compound; symmetry; method; threshold energy for direct absorption of 10 per micrometer [eV]
Ag4 K2 Se1 Te2; C2/m; ML-r2SCAN+rVV10 shifted to the HSE06 gap; 2.10
Cs1 K2 Se4 U1; P2/m; ML-r2SCAN+rVV10 shifted to the HSE06 gap; 2.33
Cu1 Na8 O8 Pb3; Pbcn; ML-r2SCAN+rVV10 shifted to the HSE06 gap; 3.45
Cl2 Xe1; I4/mmm; ML-r2SCAN shifted to the HSE06 gap; 3.98
Fr1 H3; R3m; ML-r2SCAN shifted to the HSE06 gap; 4.26
Ca2 O8 Pd3; R-3m; ML-r2SCAN shifted to the HSE06 gap; 3.47
Br2 Np1 O2; I4/mmm; ML-r2SCAN+rVV10 shifted to the HSE06 gap; 2.24
Cr1 O12 Sn1 Sr1 Ta3; R-3; ML-r2SCAN+U shifted to the HSE06 gap; 5.37
Ca4Si4Ge3P6; P4212; ML-r2SCAN shifted to the HSE06 gap; 2.38
Eu2 I2 Te1; C2/m; ML-r2SCAN+rVV10 shifted to the HSE06 gap; 2.38
F8 Hg1 Rb6; R-3; ML-r2SCAN shifted to the HSE06 gap; 6.69
Bi2 Cl7 Cs1; Cmmm; ML-r2SCAN shifted to the HSE06 gap + SOC; 2.42
Ac1 O2 Te1 Tm1; I4mm; ML-r2SCAN shifted to the HSE06 gap; 3.47
O5 Sr3 Ti1; I4/mcm; ML-r2SCAN shifted to the HSE06 gap; 5.61
BaS2O5; P21/c; ML-r2SCAN shifted to the HSE06 gap; 5.50
Au1 F2 I2 Tl1; C2/c; ML-r2SCAN+rVV10 shifted to the HSE06 gap; 2.21
O4 Ta1 V1; I41md; ML-r2SCAN+U shifted to the HSE06 gap; 3.32
FrSrAlF6; Imma; ML-r2SCAN shifted to the HSE06 gap; 9.92
Rb4NaBr5; P3m1; ML-r2SCAN shifted to the HSE06 gap + SOC; 6.01
Cs3 H7 Ni1; P4/mbm; ML-r2SCAN shifted to the HSE06 gap; 4.10
Al2 Ge2 O7; P21/c; ML-r2SCAN shifted to the HSE06 gap; 6.68
Ni3 S8 Ta2; Pbam; ML-r2SCAN shifted to the HSE06 gap; 1.55
Cu6 Nb1 Se8 V1; P-42m; ML-r2SCAN shifted to the HSE06 gap; 2.55
Ga6 Ni1 O14 Ti2; P-1; ML-r2SCAN+U shifted to the HSE06 gap; 4.78
C16H12N2Te6Zn; P-1; ML-r2SCAN+rVV10 shifted to the HSE06 gap; 1.92
CaPbW2O8; I-4; ML-r2SCAN shifted to the HSE06 gap; 4.99
Cs1 Li6 Na1 O20 Si8; Pm; ML-r2SCAN+rVV10 shifted to the HSE06 gap; 8.27
K2MoBr5Cl; I4mm; ML-r2SCAN+rVV10 shifted to the HSE06 gap; 2.40
O6 Sr2 V1 Y1; Fm-3m; ML-r2SCAN shifted to the HSE06 gap; 3.45
S2 Se2 Te3 Y4; C2/m; ML-r2SCAN+rVV10 shifted to the HSE06 gap; 2.55
Cd2 Cl6 Na1 Rb1; R3; ML-r2SCAN+rVV10 shifted to the HSE06 gap; 5.60
B2 C2 Mg1; Pnnm; ML-r2SCAN shifted to the HSE06 gap; 2.90